Neural-network predictions for materials that may not exist (not first-principles results):

With ML-HSE06 hybrid DFT, we obtain for Na5ErW4O16 (space group C2/c) (remark: 4f levels left out) a predicted band gap Eg of 5.95 eV.